Estimates, from a fitted model

Columns: ML-estimated band gap [electronvolts]; ML-estimated energy of formation [eV/atom]; ML-estimated linear thermal expansion coefficient [ppm/K]; ML-estimated melting point [kelvins]; ML-estimated volume per atom [Å³]
Cd1.2Ba1.8Te2MoO10 = 3.6 -1.98 15 1230 16.31
In2As3Na3O9 = 3.9 -1.75 21 1068 14.37
BaLu2O4 = 5.0 -3.64 10 2370 15.05
NaPS4Sn = 2.5 -0.66 20 835 24.0
Mg3Al12SiNi3O26 = 4.5 -3.12 7.7 2050 9.39
In0.97Ga0.03As = 0.43 -0.29 5.2 1153 27.7
Cd0.85Cu0.15H2O2 (#164) = 3.5 -1.12 15 821 9.65
BSeBr0.06Cl0.94 = 3.0 -0.55 24 499 24.5
CsPbI0.6Br2.4 = 2.3 -1.35 32 800 40.1
Y0.8Ga1.2O3 = 5.0 -2.97 7.9 2078 11.63
C18H10Cl1.5Br0.5O2S2 = 2.0 -0.04 28 551 11.65
Sr3Ni1.9Al0.1O7 = 1.0 -2.14 13 1583 12.98
Zn3Li10N2Se4Br2O12 = 4.7 -1.59 23 1078 13.56
Ba3Si0.6Ge0.4S5 = 3.2 -1.95 15 1636 27.2
PbS0.8Te0.2 = 0.40 -0.46 21 1256 27.7
GaAgGeO4 = 3.4 -1.66 4.8 1265 14.44
Sm0.01La0.99Se2 = 1.0 -1.93 16 1846 25.9
N2H8Cd0.06Cu0.94Cl4 = 2.8 -0.65 24 482 12.14
Ca3Si2P4 = 1.8 -1.01 11 1621 22.1
SbN (antimony nitride) = 1.4 0.20 11 1033 16.86
Na4MgTe6P2 = 1.6 -0.67 29 826 29.6
P4Rb2O11 = 7.4 -2.47 23 928 15.09
RbInTe2 = 1.9 -0.81 26 1044 36.9
SnSb1.73Bi0.27Te4 = 0.31 -0.22 19 839 32.0